# Output of a DFT surrogate for known or invented materials (not simulated directly)

According to ML-DFT-r2SCAN, Cs2Cr4S13 in P21/c has a predicted smallest direct gap of 1.3 eV.
According to ML-r2SCAN+U, Na4Zn6AsP3H4O20 in Cmc21 has a phonon free energy at 600 K of -10 meV per atom.